Calculated results with some random noise added

approximate HSE gives Ge on Si's site next to a vacancy of Si in 4H-SiC [P63mc] (remark: Ge_Si–v_Si can rearrange into a lower defect) a (−/2−) CTL above the VBM of 2.5 eV.
approximate HSE predicts that W on Hf's site next to a vacancy of O in HfZrO4 [Pc] (an ordered alloy) has a (4+/3+) CTL above the VBM of 2.9 eV.